Task: estimate the ML-r2SCAN with HSE06 band edges result for a film of HfGa₃ on BAs(001) (remark: this method failed a lab check).
Answer: n-type barrier height 1.18 eV

Q: What does ML-r2SCAN with HSE06 band edges give for NiSi on β-Ga2O3(100) (remark: this method failed a lab check)?
A: The n-type barrier height is 0.26 eV.